Estimates, from a fitted model

ML-estimated band gap [eV]:
DySb2BrO4: 2.3
Cs2Zn3Te4: 2.7
Ce2Nd4Pt4S17: 1.1
Rh2HgSe4: 0.69
Aea2 Gd4AlSbS9: 2.4
P312 KEr3CdGe6N6: 1.3
SrAg3InS4: 1.6
CdGe0.5Sn0.5As2: 0.38
Tb(GaS2)3: 2.7
Cs0.7Rb1.3GeSe3: 2.3
Y2SiCuO6: 2.8
F-43m GeV4O6.64S1.36: 0.77
I2O7: 3.1
GaC0.15N0.85: 3.0
K0.7Na0.3BiRe2O6: 0.9
F-43m InGa0.98B0.02Sb2: 0.34